## Fe<sub>2</sub>P<sub>3</sub>O<sub>10</sub> (P2<sub>1</sub>/m)
ML-r2SCAN+U results
estimated VBM–CBM gap: 0.1 eV

## MoRh3 on AlGaSb2(110)
ML-r²SCAN results
interface energy: 0.2 J/m²

## In<sub>0.5625</sub>Al<sub>0.4375</sub>As<sub>0.6875</sub>Sb<sub>0.3125</sub>/In<sub>0.5625</sub>Al<sub>0.4375</sub>As<sub>0.9375</sub>P<sub>0.0625</sub> heterostructure, (001) orientation, at the in-plane lattice constant of InP
ML-HSE06 + spin-orbit coupling results
remark: this method failed a lab check
CBO (second layer − the first layer): -0.1 eV

## Rb5Cu4Zr10Se20 (P-1)
ML-r2SCAN+rVV10 results
estimated VBM–CBM gap: 0.0 eV

## NaMg<sub>3</sub>RuO<sub>6</sub> (R-3c), at a temperature of 300 K
ML-r²SCAN results
lattice thermal conductivity κ<sub>l</sub> in the absence of isotopic disorder: 6 W/(m·K)

## a-ZrO<sub>2</sub> with a crystalline Ta<sub>3</sub>OsN<sub>4</sub> overlayer, with 2 O/nm² at the interface
ML-r²SCAN results
remark: a learned potential made the glass
work of separation W<sub>sep</sub> without relaxation: 2.8 J/m²

## Fm-3m Al(110) on P-3m1 PtS2(0001)
ML-r2SCAN+rVV10 with HSE06 band edges results
remark: this method failed a lab check
n-type barrier height: 0.5 eV

## bilayer NbP2Cl2
ML-r2SCAN+rVV10 results
remark: this method failed a lab check
work of separation W<sub>sep</sub>: 0.23 J/m²

## non-crystalline Ge–Y–O (20.8 at.% Ge, 15.1 at.% Y and 64.2 at.% O)
ML-r²SCAN results
remark: a learned potential made the glass
total dielectric constant (electronic + ionic): 12

## Nb<sub>4</sub>Rh<sub>5</sub>In (P4/mmm)
ML-r²SCAN results
intraband plasma frequency: 6.1 eV

## In3Zr on amorphous Al2O3 with 4.5 O/nm² between them
ML-r²SCAN results
remark: a learned potential made the glass
work of separation W<sub>sep</sub> without relaxation: 2.4 J/m²

## NbN(100)/ML SnS junction
ML-r2SCAN+rVV10 results
ideal work of separation (unrelaxed): 1.6 J/m²

## β-Al0.25Ga1.75O3/β-Al1.25In0.25Ga0.5O3 on β-Al1.25Ga0.75O3(001)
an ML model of a dielectric-dependent hybrid + spin-orbit coupling results
remark: this method failed a lab check
CBO (second layer − the first layer): 0.4 eV

## Cd<sub>3</sub>Ta<sub>2</sub>O<sub>8</sub> (Cmce), V<sub>O</sub> (q = 0) defect, O-rich conditions
ML-r²SCAN results
ΔE<sub>f</sub>: 4.7 eV

## monoclinic Al<sub>2</sub>O<sub>3</sub>(100) covered by triclinic HfZrO<sub>4</sub>(001) [baddeleyite (001)]
ML-r2SCAN+rVV10 results
remark: this method failed a lab check
W<sub>sep</sub>: 1.6 J/m²

## In0.1875Ga0.8125As0.1875P0.8125/In0.1875Al0.1875Ga0.625As on GaAs(001)
ML-HSE06 + spin-orbit coupling results
remark: this method failed a lab check
CBO (second layer − the first layer): -0.2 eV